According to ML-r²SCAN+rVV10, SiS$_{4}$Se$_{7}$ [P$\bar{3}$m1] has a hole mass (in the ab plane) of 1.19 m_e. At the ML-r²SCAN+rVV10 level, TlSrRbBr$_{6}$ [P312] shows a hole mass (in the ab plane) of 7.7 m_e. According to ML-r²SCAN+U, V$_{2}$WO$_{6}$ [P4$_{2}$nm] has a hole mass (in the ab plane) of 4.1 m_e. According to ML-r2SCAN, Tl$_{2}$MgO$_{6}$ [P4$_{2}$/mnm] has a hole mass (in the ab plane) of 2.21 m_e. At the ML-r2SCAN level, Ra$_{9}$Sr$_{3}$Eu$_{8}$O$_{24}$ [I4/mmm] shows a hole mass (in the ab plane) of 6.0 m_e. At the ML-r2SCAN level, Na$_{2}$Li$_{6}$PdO$_{6}$ [R$\bar{3}$] shows a hole mass (in the ab plane) of 4.0 m_e. At the ML-r²SCAN+U level, Ag4NiF6 [P4/mnc] shows a hole mass (in the ab plane) of 5.0 m_e. According to ML-r2SCAN, LaGa(PO$_{4}$)$_{2}$ [P$\bar{3}$] has a hole mass (in the ab plane) of 2.78 m_e. At the ML-r²SCAN+rVV10 level, K$_{4}$HgAs$_{2}$ [R$\bar{3}$m] shows a hole mass (in the ab plane) of 3.3 m_e. At the ML-r²SCAN+rVV10 level, KCaNpBr$_{6}$ [P$\bar{3}$1c] shows a hole mass (in the ab plane) of 39 m_e. At the ML-r2SCAN level, actinium oxide (Ac$_{2}$O$_{3}$) [P$\bar{3}$m1] shows a hole mass (in the ab plane) of 2.15 m_e. According to ML-r2SCAN, ordered Rb$_{1.5}$K$_{0.5}$TeO$_{4}$ [P$\bar{3}$m1] has a hole mass (in the ab plane) of 12.3 m_e. According to ML-r2SCAN, Cs₂CaPtH₆ [P3̄m1] has a hole mass (in the ab plane) of 3.6 m_e. At the ML-r²SCAN+U level, LaUNiO$_{6}$ [P$\bar{3}$1c] shows a hole mass (in the ab plane) of 5.1 m_e. According to ML-r2SCAN, TlLuF$_{6}$ [R$\bar{3}$] has a hole mass (in the ab plane) of 5.3 m_e. According to ML-r2SCAN, RbMnIO$_{6}$ [P312] has a hole mass (in the ab plane) of 16.1 m_e.